# Neural-network predictions

Sr6AuN (C2/m); ML-r2SCAN+rVV10; elastic constant (C11): 34 GPa
Ta6Ti2Ni2Pt (P4mm); ML-r2SCAN meta-GGA; elastic constant (C11): 280 GPa
Sr8InBi4Sb (Aem2); ML-r2SCAN+rVV10 and r2SCAN; elastic constant (C11): 61 GPa
Sr2ZnAl4Si3 (P-4m2); ML-r2SCAN meta-GGA; elastic constant (C11): 100 GPa
Li2CrO3 (C2/m); ML-r2SCAN meta-GGA; elastic constant (C11): 297 GPa
Zr6Ga2SnP6 (I4/m); ML-r2SCAN meta-GGA; elastic constant (C11): 195 GPa
NiHfS4 (C2/m); ML-r2SCAN+rVV10; elastic constant (C11): 39 GPa
ordered In0.75Al0.25P (I-42m); ML-r2SCAN meta-GGA; elastic constant (C11): 108 GPa
Fr7CsTi8V8F48 (P21); ML-r2SCAN+U; elastic constant (C11): 62 GPa
CaRh2SnP (R-3); ML-r2SCAN meta-GGA; elastic constant (C11): 174 GPa
Zr6OCl2 (Pnnm); ML-r2SCAN meta-GGA; elastic constant (C11): 183 GPa
CoAs6RhO14 (P-43m); ML-r2SCAN+U; elastic constant (C11): 93 GPa
InV6Se8 (P-3); ML-r2SCAN+rVV10; elastic constant (C11): 103 GPa
Ir2MoSi2 (P4/mbm); ML-r2SCAN meta-GGA; elastic constant (C11): 451 GPa
Zn2TaMoO6 (C2/m); ML-r2SCAN+U; elastic constant (C11): 322 GPa
SrSn2Al2 (P4/nmm); ML-r2SCAN meta-GGA; elastic constant (C11): 64 GPa
Sc3TlB5 (R-3m); ML-r2SCAN meta-GGA; elastic constant (C11): 394 GPa
BiOCl (Pnma); ML-r2SCAN+rVV10; elastic constant (C11): 93 GPa
RuNb5Co4 (C2/m); ML-r2SCAN meta-GGA; elastic constant (C11): 303 GPa
NiGeS (P21/c); ML-r2SCAN meta-GGA; elastic constant (C11): 216 GPa
NaGdMgTeO6 (P21); ML-r2SCAN and HSE06; elastic constant (C11): 242 GPa
ordered Mg1.5Zn1.5Pd (P-62m); ML-r2SCAN meta-GGA; elastic constant (C11): 131 GPa
Zr5Ru4Ga (P63mc); ML-r2SCAN meta-GGA; elastic constant (C11): 280 GPa
Ca3La5Y2Tl10 (Imm2); ML-r2SCAN meta-GGA; elastic constant (C11): 80 GPa